Surrogate-model predictions for real and hypothetical materials.

At the ML-r2SCAN level, Mg3Rh2Sc (Cmmm) shows an interband part of Im ε(ω) at a photon energy of 1 eV of 33.
According to ML-r2SCAN, Ta28CuAu3 (P63/mcm) has an interband part of Im ε(ω) at a photon energy of 1 eV of 51.
According to ML-r2SCAN, ordered Cu3In0.25Al0.75 (P4/mmm) has an interband part of Im ε(ω) at a photon energy of 1 eV of 3.9.
At the ML-r2SCAN level, AlNbRh2 (P4/mmm) shows an interband part of Im ε(ω) at a photon energy of 1 eV of 23.
According to ML-r2SCAN, W6Sc5Si (Immm) has an interband part of Im ε(ω) at a photon energy of 1 eV of 44.
At the ML-r2SCAN+rVV10 level, Sr3ScZr2Pd6 (C2/m) shows an interband part of Im ε(ω) at a photon energy of 1 eV of 28.
According to ML-r2SCAN, ZrRhCoCu (Pmmm) has an interband part of Im ε(ω) at a photon energy of 1 eV of 20.
At the ML-r2SCAN level, AsP2Pt8Au16 (P-1) shows an interband part of Im ε(ω) at a photon energy of 1 eV of 44.